Values estimated by a neural network for possibly hypothetical materials:

Formula  Space group  Theory  Long-wavelength index of refraction
CaZn2CdCl8  P1  ML-r2SCAN+U+rVV10 shifted to the HSE06 gap  1.75